Estimates from a network trained on simulations for materials that may not exist (not simulated directly)

[ML-r2SCAN] CdTi2O5 [Cmcm], temperature: 300: isotopically pure average lattice thermal conductivity at room temperature (r2SCAN, BTE) = 3.9 W m-1 K-1
[ML-r2SCAN] AgCrOAs [P4/nmm]: plasma frequency ωp = 3.77 eV